Machine-learning estimates, not calculations

| Compound | System | Theory | Remark | -3/-4 level relative to the VBM [eV] |
|---|---|---|---|---|
| monoclinic HfO2 | nearest-neighbor pair of silicon on the oxygen site and iron on the hafnium site | estimated HSE06 | shallow levels aren't counted | 4.3 |